Estimates for ideal, clean interfaces

[ML-estimated r2SCAN+rVV10] film of TiN(100) on ZnRh₂O₄(100) (remark: this method failed a lab check: work of separation): separation work = 3.22 J/m^2
[ML-estimated r2SCAN+rVV10] Im-3m Mo(110) on Pnma GeS(100) (remark: this method failed a lab check: work of separation): separation work = 2.06 J/m^2
[ML-estimated r2SCAN+rVV10] Pm-3m Ba3SnO(100) on P21/m HfTe3(001): separation work = 1.51 J/m^2
[ML-estimated r2SCAN+rVV10] film of Sb(0001) on CaPtO₃(010) (remark: this method failed a lab check: work of separation): separation work = 0.78 J/m^2